Predictions of a model fitted to DFT for possibly hypothetical materials (not calculations):

compound & symmetry & case & theory & remark & result \\
\hline
amorphous Si77Sr23 oxynitride with 16% N & - & - & ML-r2SCAN & a learned potential made the glass & static relative permittivity ε_r 7.07 \\
I-4 Ni3P(110) on Fm-3m Co2MnGe(100) & - & - & ML-r2SCAN+rVV10 & this method failed a lab check & work per unit area to separate the interface into two free surfaces 4.20 J/m2 \\
SrSiO3 & Pm-3m & Al on Si's site & an ML model of the study of a defect (r2SCAN, against HSE06's band edges) & further charges may be stable & E_f(defect) at E_F = (E_V + E_C)/2 for the most favorable chemical potentials -1.69 eV \\
scandium aluminum silicide Sc4AlSi3 & I4/mcm & (211) surface plane & ML-r2SCAN & - & work function Φ 3.66 eV \\
Sr2GeO4 & Fd-3m & oxygen self-interstitial (O_i), at the defect's most favorable μ limit & ML-r2SCAN with HSE06 band edges & further charges may be stable & defect formation energy at mid-gap 2.06 eV \\
yttrium sulfide Y2S3 & P2_1/m & chlorine interstitial defect (Cl_i), at the defect's most favorable μ limit & ML-r2SCAN+rVV10 with HSE06 band edges & further charges may be stable & defect formation energy at mid-gap 1.72 eV \\
VRuIrPt intermetallic & Pmmm & (111) surface plane & ML-RPBE & - & RPBE ΔE_ads(*H) -0.55 eV \\
Ba2InSbO6 & P-6m2 & - & ML-HSE06 & - & high-frequency relative permittivity 3.85 \\
Ga4C3 & R-3c & (10-14) surface & ML-r2SCAN & - & surface energy per unit area 1.07 J/m2 \\
Ag4PSe4I & I-4 & - & ML-r2SCAN & - & compression modulus 38.9 GPa \\
P-Cu2MoS4 & - & chlorine on the sulfur site (Cl_S) & ML-r2SCAN+rVV10 with HSE06 band edges & further charges may be stable & trap level E_t − E_v (1+/0) 0.97 eV \\
BiI2Br & C2/m & - & ML-r2SCAN+rVV10 & - & effective mass (holes) 1.46 m_e \\
C18H17N3O2 & P-1 & (11-1) surface plane & ML-r2SCAN+rVV10 & - & IP 5.33 eV \\
Ba2CdAsP & Amm2 & - & ML-r2SCAN & - & ΔE_f -1.10 eV per atom \\
scandium nickel boride Sc3Ni7B2 & Cmmm & - & ML-r2SCAN & - & shear modulus 70 GPa \\
Ba7SrTe2As2Au5 & Cm & - & ML-r2SCAN+rVV10 & - & estimated band-gap energy 0.12 eV \\